Properties predicted by machine learning for materials that may not exist (not first-principles results)

ML-r²SCAN+U run on Mn6OF11 (space group Immm), at 300 K finished: monoisotopic lattice thermal conductivity = 4.5 W/mK
ML-r²SCAN+rVV10 run on amorphous B₃₃H₆₇ (2.065 g/cc) (remark: a learned potential made the glass) finished: formation energy = -0.19 eV atom⁻¹
ML-r²SCAN+rVV10 with HSE06 band edges run on Fe(110)/Zr-terminated SrZrO₃(010) (orthorhombic perovskite type) finished: barrier height ΦBn = 1.78 eV
ML-r²SCAN with HSE06 band edges run on interface between TiCo₂ and Si(111) (remark: this method failed a lab check) finished: barrier height ΦBn = 0.45 eV
ML-r2SCAN run on amorphous 70.5Al₂O₃-21.4SiO₂-8Sc₂O₃ (mol%) (remark: a learned potential made the glass) finished: formation energy = -3.15 eV atom⁻¹
ML-HSE06 + SOC run on interface of InSb₀.₅P₀.₅ with Al₀.₄₃₇₅In₀.₅₆₂₅As (substrate: In₀.₁₂₅Al₀.₈₇₅Sb(110)) (remark: this method failed a lab check) finished: conduction-band edge of the second layer above that of the first layer = -0.19 eV
ML-r²SCAN+rVV10 run on rhombohedral ZrBi₇O₁₆ (space group #155) finished: estimated band gap = 0.00 eV
ML-r²SCAN and r²SCAN+rVV10 run on monoclinic Zn₃Bi₃AsPdO₈F₄ (space group #11) finished: high-frequency relative permittivity = 4.47
ML-r²SCAN with HSE06 band edges run on HfB2 on InGaP2(001) (remark: this method failed a lab check) finished: barrier height ΦBn = 0.71 eV
ML-r2SCAN run on tetragonal LiTaN₂ (space group #107) finished: hole eff. mass = 0.57 m_e
ML-r2SCAN run on tetragonal W₇Mn₂Pt₃ (space group #123) finished: shear elastic modulus = 122 GPa
ML-r²SCAN+U run on tetragonal Ra₃MgNb₂O₉ (space group #113) finished: hole eff. mass = 2.84 m_e
ML-r2SCAN run on monoclinic Zr₂CN (space group #12), V_N (q = 0), N-rich limit finished: defect formation energy = 3.64 eV
ML-r2SCAN run on amorphous Ta77Zr23 oxide (remark: a learned potential made the glass) finished: DC dielectric constant = 19.8
ML-r2SCAN run on W3Tc on amorphous Al2O3 (remark: a learned potential made the glass) finished: unrelaxed work of separation = 2.42 J m-2
ML-r2SCAN run on (111) tetragonal Zr₃Co₂Zn₃ surface (space group #123) finished: workfunction = 3.80 eV
ML-r2SCAN run on amorphous Bi51Te41Al8 oxide (remark: a learned potential made the glass) finished: DC dielectric constant = 23.8
ML-r2SCAN run on Mn16Cu8SbP7 (space group R-3m) finished: estimated band gap = 0.00 eV
ML-r2SCAN run on (010) orthorhombic CdPuS₄ surface (space group #65) finished: E_vac − E_VBM = 5.79 eV
ML-r2SCAN run on Ga2TeSe2 (space group Cc) finished: electronic dielectric permittivity εel (r2SCAN meta-GGA) = 7.81
ML-r²SCAN+rVV10 run on trigonal SbTe (space group #164), paired Sb-on-Te and Te-on-Sb antisites, charge: 0 finished: close anti-site pair energy = 0.29 eV
ML-r2SCAN run on hexagonal Hf₆BeRh₂ (space group #189) finished: shear elastic modulus = 44.2 GPa
ML-HSE06 run on orthorhombic CaSn₄Te₅ (space group #65) finished: estimated band gap = 0.40 eV
ML-r²SCAN+rVV10 run on cubic Rh(110)/tetragonal SrS₂(112) (remark: this method failed a lab check) finished: W_sep = 2.55 J m-2